Throughout this document, values are a machine-learned model's estimates of what the named functional would produce, not calculations or measurements. Some random noise has been added.

Note on Si occupying one O site next to W at an interstitial site in polar orthorhombic HfO2: pair stabilization energy (energy saved by combining two neutral defects into a neutral complex) with ML-HSE06 is 2.4 eV.
[ML-HSE06] The binding energy (neutral pair relative to its separate neutral parts, positive if bound) for the 1NN complex of a single H interstitial with one Se atom in place of a host As atom in BAs (F-43m) is 0.84 eV.
[ML-HSE06] The pairwise binding energy for the nearest-neighbour pair of the C_i defect and Mn at an interstitial site in SnO (P4/nmm) (remark: all defects neutral) is 1.9 eV.
Note that the ML-HSE06 pair binding energy (neutral charge states, negative if unbound) for the H_Te substitutional defect and W occupying one Zn site on neighbouring sites in ZnTe (F-43m) is 0.5 eV.
Question: For a single Mo vacancy next to Cr at a site normally held by Mo in monolayer MoSe2, what is the defect-pair binding energy (all species neutral, positive for attraction) in ML-HSE06? Answer: 0.9 eV.
The ML-HSE06 functional places the neutral-pair binding energy (positive when the pair is more stable than its separate neutral parts) for the As_Si substitutional defect as a nearest neighbour of substitutional H on the C site in 3C-SiC at about 2.50 eV.
With ML-HSE06, the pair binding energy (neutral charge states, negative if unbound) for a pair of adjacent defects in GeO2 (P42/mnm) comprising C at a site normally held by O and interstitial Li is 1.9 eV.
The short answer is that the ML-HSE06 pair dissociation energy (energy needed to split the neutral pair into isolated neutral defects) for the nearest-neighbour pair of C substituting for N and a single Ga atom replacing Al in AlN (P63mc) is 1.01 eV.
In ML-HSE06, the defect binding energy (pair and separate parts all uncharged, positive means bound) associated with InGaAs2 with Zr at an interstitial site sitting right next to an extra Cl atom between lattice sites is 1.0 eV.
Turning to Si on the Se sublattice as a nearest neighbour of Sb at a site normally held by Se in zinc-blende ZnSe, the ML-HSE06 pair stabilization energy (energy saved by combining two neutral defects into a neutral complex) amounts to 0.9 eV.
According to ML-HSE06, the binding energy (separated minus paired, all defects neutral) for an extra Fe atom on the monolayer and one W atom in place of a host Te atom side by side in monolayer MoTe2 equals 1.31 eV.
Going by ML-HSE06, the defect-defect binding energy for a complex of a vacancy left by a missing Si atom and a single Ba atom replacing Si at nearest-neighbour separation in ZrSiO4 (I41/amd) (remark: all defects neutral) should be 2.2 eV.
For a complex of a vacancy left by a missing Al atom and the Au_Al substitutional defect at nearest-neighbour separation in AlAs (F-43m), the binding energy (separated minus paired, all defects neutral) at the ML-HSE06 level of theory is about 0.33 eV.
The predicted pair binding strength (energy by which the neutral pair lies below its separate neutral constituents) for a pair of adjacent defects in zinc-blende ZnTe comprising the Bi_Zn substitutional defect and W at an interstitial site, using ML-HSE06, is 0.8 eV.
In ML-HSE06, the binding energy associated with monolayer MoSe2 with a single Li adatom sitting right next to substitutional Sc on the Mo site (remark: all defects neutral) is 2.0 eV.
If you need the defect-pair binding energy (all species neutral, positive for attraction) for a defect pair in cubic BN with the F_i defect next to substitutional Au on the B site, ML-HSE06 gives 2.0 eV.
Method: ML-HSE06; property: neutral-pair binding energy; structure: a single Cr interstitial immediately neighbouring P occupying one S site in bulk 2H-MoS2; value: 1.8 eV.
